Output of a DFT surrogate for real and hypothetical materials (not first-principles results):

According to ML-DFT-r2SCAN, K3SbSe4 (No. 161) (remark: without LO-TO splitting) has a highest zone-center phonon frequency of 260 cm-1.
At the ML-DFT-PBEsol level, a (110) slab of Cu2NiLa (No. 2) shows a work function of 3.1 eV.
According to ML-r2SCAN and HSE06, Na4V2ReNO9 (P-1) has an electronic permittivity of 3.1.
At the ML-DFT-r2SCAN level, Pt8Co2Mn (No. 12) shows a plasma frequency of 3.5 eV.
According to ML-r2SCAN+U, K2VO(P2O7) (P-1) (at 300 K) has an isotopically pure lattice thermal conductivity of 1.3 W/(m K).
According to ML-DFT-r2SCAN, largely disordered SrTi on amorphous HfO2 with 2 O/nm² between them (remark: a learned potential made the glass; this method failed a lab check) has an effective work function of 3.3 eV.
At the ML-r2SCAN+rVV10 level, the neutral Vac_N defect in Sr3BSbN2 (No. 62) (N-rich regime) shows a formation energy of 3.8 eV.
According to ML-r2SCAN+rVV10 with HSE06 band edges, Pnma SrGd2O4(001) on Pnma BaCeO3(010) (remark: 4f levels left out) has a valence offset (film less substrate) of -0.1 eV.
At the ML-r2SCANh level, Sn8CdZn3MgCa7As20 (No. 2) shows an estimated band gap of 0.9 eV.
According to ML-r2SCAN with HSE06's shift, non-crystalline Si–La–P–O (14 at.% Si, 12.3 at.% La, 7.8 at.% P and 65.9 at.% O) (remark: a learned potential made the glass; this method failed a lab check) has an estimated Tauc gap of 6.7 eV.
At the ML-r2SCAN+rVV10 level, the Cu (111)/monolayer TiS3 contact shows a unrelaxed work of separation of 1.3 J/m².
At the ML-r2SCAN+rVV10 level, BaHBr (101) (P4/nmm) on top of AlInAs2 (100) (P-4m2) [zincblende (110)] (remark: this method failed a lab check) shows a work of separation of 0.7 J/m².
According to ML-r2SCAN+rVV10, non-crystalline Si–Hf–Al–In–O–N (25 at.% Si, 5.9 at.% Hf, 5.1 at.% Al, 3.1 at.% In, 34.7 at.% O and 26.2 at.% N) (remark: a learned potential made the glass) has a density of 4.3 g/cm³.
According to ML-DFT-r2SCAN, Ga4RhRu2Y (No. 166) has a shear modulus of 62 GPa.
According to ML-r2SCAN+rVV10, Be4Hg3Te7 (No. 5) (remark: without LO-TO splitting) has a highest zone-center phonon frequency of 484 cm-1.
According to ML-r2SCAN+rVV10, YCuO2 (10-10) (P63/mmc) on top of ZnCN2 (110) (I-42d) (remark: this method failed a lab check) has a work of separation of 0.8 J/m².